Approximate values from a learned model for possibly hypothetical materials (not first-principles results).

With ML-r2SCAN meta-GGA, we obtain for Mg2PtCu [P4/mmm] a states at Fermi level with spin-orbit coupling of 0.323 per eV per atom. Calculations on Ti3Ni4Zn2 [P-3m1] with ML-r2SCAN meta-GGA yield a sunlight absorbed by an opaque piece of 44.1 %. Calculations on Sr3Ga4Al2 [C2/m] with ML-r2SCAN meta-GGA yield an elastic constant (C33) of 90 GPa. With ML-r2SCAN meta-GGA, we obtain for RuPt2Ga [R-3m] a plasmonic quality −ε1/ε2 at 633 nm of 0.42. Calculations on CaMoO4 [I41/a] with ML-r2SCAN meta-GGA yield an electron polaron binding of 285 meV. With ML-r²SCAN+rVV10 and r²SCAN, we obtain for AgInSiSe4 [I-4] an electron polaron binding of 11 meV. Calculations on Zr2In5Si4 [Pm] with ML-r2SCAN meta-GGA yield a highest phonon frequency of 355 cm-1. Calculations on Cs2PdCl6(110) surface [Fm-3m] with ML-r²SCAN+rVV10 yield an estimated gap at face of 1.28 eV. Calculations on La4C7 [P21/c] with ML-HSE06 hybrid DFT yield an estimated least direct gap of 0.89 eV. Calculations on Ti3Al3Cu6Sb6Te22 [P1] with ML-r²SCAN+rVV10 yield a log moment slope with log volume of 0.74. With ML-r²SCAN+rVV10, we obtain for Tl3AsSe4 [Pnma] (at 300 K) a frequency below which heat is carried (50%) of 17.2 cm-1. With ML-r2SCAN meta-GGA, we obtain for WReSi2 [P-6m2] a Young's modulus of 382 GPa. Calculations on Y4Al8Co3NiPd3Pt [P-4m2] with ML-r2SCAN meta-GGA yield a universal anisotropy index of 0.249. With ML-r2SCAN meta-GGA, we obtain for Ca5Sb2 [C2/c] an elastic constant (C66) of 21.6 GPa. With ML-r2SCAN meta-GGA, we obtain for ScSnO4 [Pnma] an estimated band gap with spin-orbit coupling of 0.89 eV. With ML-r²SCAN+rVV10, we obtain for SbO2F5 [Immm] an estimated least direct gap with spin-orbit coupling of 3.16 eV.